crystal  theory  remark  n-type barrier height [eV]
YSb/AlP(001) interface  ML-r2SCAN with HSE06 band edges  this method failed a lab check  0.57
YRh$_{2}$/SiGe(001) interface  ML-r2SCAN with HSE06 band edges  this method failed a lab check  0.54
ScNi/SiGe(001) interface  ML-r2SCAN with HSE06 band edges  this method failed a lab check  0.33
TiCu$_{2}$Al/Ge(111) interface  ML-r2SCAN with HSE06 band edges  this method failed a lab check  0.40
YSn$_{3}$/β-Ga$_{2}$O$_{3}$(010) interface  ML-r2SCAN with HSE06 band edges  this method failed a lab check  0.29
Zr$_{2}$Ag/diamond(001) interface  ML-r2SCAN with HSE06 band edges  this method failed a lab check  4.00
Rh$_{2}$Sn/diamond(110) interface  ML-r2SCAN with HSE06 band edges  this method failed a lab check  4.18
Hf$_{2}$Ni/Ge(110) interface  ML-r2SCAN with HSE06 band edges  this method failed a lab check  0.51
La$_{3}$In/GaN(000$\bar{1}$) interface  ML-r2SCAN with HSE06 band edges  this method failed a lab check  0.73
TiCr$_{2}$/AlGaAs$_{2}$(001) interface  ML-r2SCAN with HSE06 band edges  this method failed a lab check  0.86
ErZn$_{12}$/AlN(000$\bar{1}$) interface  ML-r2SCAN with HSE06 band edges  this method failed a lab check; 4f levels left out  3.12
Sn$_{4}$As$_{3}$/3C-SiC(001) interface  ML-r2SCAN with HSE06 band edges  this method failed a lab check  0.32